Estimates, from a fitted model

Columns: ML-estimated band gap [eV]; ML-estimated volume per atom [Å³]
CaS0.7W0.3O4 [Cmcm], 4.60 12.88
Nb1.99V0.01O5, 3.26 14.06
Pb0.9Ag0.1Se, 0.39 28.0
Sr3YbSe7, 1.20 27.1
ZnOsO3 [R-3], 0.41 10.70
Nd5Fe2S9Cl3, 1.28 22.4
C7Te0.05Se1.95N2F5, 2.70 14.44
KMg12RhMn2O18, 2.36 10.25
MgCd4As4Se8S3, 1.88 24.5
Ga4CdTe7, 1.54 31.2
TeCl2, 2.32 29.7
Sr3ZnPt0.9Hf0.1O6 [R-3c], 2.87 13.64
La3Mg2Sb3Se14, 1.14 26.3
FeP0.4As0.6S, 0.17 14.04
LaSiAgSe4, 2.45 25.2
HgNi(SN)4, 2.07 19.94